Machine-learning estimates for real and hypothetical materials.

Na2O3Te [P-3, No. 147] / ML-DFT-r2SCAN / high-frequency dielectric constant: 2.91
CsO4PSr [R-3, No. 148] / ML-DFT-r2SCAN / hole effective mass: 12.5 mₑ